ML-r2SCAN predicts that the (001) surface of Ba3TiO5 (P4/nmm) has a mean in-plane tensile surface stress of 0.43 N/m. ML-r2SCAN predicts that the (10-10) surface of Sr3P6O6N8 (No. 147) has a mean in-plane tensile surface stress of 0.30 N/m. ML-r2SCAN gives the (010) surface of Sc3Mg2Ni2PtZn (Amm2) a mean in-plane tensile surface stress of 0.64 N/m. ML-r2SCAN gives the (110) surface of zincblende aluminum nitride a mean in-plane tensile surface stress of -0.94 N/m. ML-r2SCAN predicts that the (11-2) surface of Ge2B2MoPd (No. 6) has a mean in-plane tensile surface stress of 1.91 N/m. ML-r2SCAN predicts that the (20-21) surface of NdCoAl (P-62m) has a mean in-plane tensile surface stress of 0.82 N/m. ML-r2SCAN predicts that the (101) surface of In3Fe5 (No. 140) has a mean in-plane tensile surface stress of 1.36 N/m. ML-r2SCAN gives the (411) surface of Ti2Ge (No. 140) a mean in-plane tensile surface stress of 1.43 N/m. ML-r2SCAN predicts that the (100) surface of Rb2AgAs (Cmcm) has a mean in-plane tensile surface stress of 0.49 N/m. ML-r2SCAN+rVV10 predicts that the (100) surface of In2O3 (C2/m) has a mean in-plane tensile surface stress of 1.44 N/m. ML-r2SCAN gives the (110) surface of CoPtLa (F-43m) a mean in-plane tensile surface stress of 1.57 N/m. ML-r2SCAN predicts that the (110) surface of Co2Ti8N (No. 12) has a mean in-plane tensile surface stress of 1.48 N/m. ML-r2SCAN gives the (31-2) surface of Cr4Sb5 (No. 12) a mean in-plane tensile surface stress of 0.54 N/m. ML-r2SCAN predicts that the (010) surface of RhHfCa2 (No. 63) has a mean in-plane tensile surface stress of 0.66 N/m. ML-r2SCAN predicts that the (0001) surface of Pd2Mo3Sc (No. 191) has a mean in-plane tensile surface stress of 1.31 N/m. ML-r2SCAN predicts that the (101) surface of Ti2Pt2YC (No. 139) has a mean in-plane tensile surface stress of 1.51 N/m. ML-r2SCAN gives the (100) surface of ruthenium diphosphide (RuP2) (No. 14) a mean in-plane tensile surface stress of 0.87 N/m. ML-r2SCAN predicts that the (041) surface of InBaO2F (No. 63) has a mean in-plane tensile surface stress of 0.67 N/m. ML-r2SCAN predicts that the (131) surface of CaMg5O6 (No. 12) has a mean in-plane tensile surface stress of 3.10 N/m. ML-r2SCAN gives the (111) surface of Pt6RuMoNi7Ga3 (No. 69) a mean in-plane tensile surface stress of 2.56 N/m. ML-r2SCAN+rVV10 gives the (100) surface of YbAgBi (F-43m) a mean in-plane tensile surface stress of 0.49 N/m. ML-r2SCAN gives the (10-11) surface of Ta6Cd3O11 (No. 164) a mean in-plane tensile surface stress of 0.27 N/m. ML-r2SCAN gives the (100) surface of Cu4Sc3Si4 (No. 71) a mean in-plane tensile surface stress of 1.44 N/m. ML-r2SCAN+rVV10 gives the (100) surface of TmYSe3 (Pnma) a mean in-plane tensile surface stress of 0.89 N/m.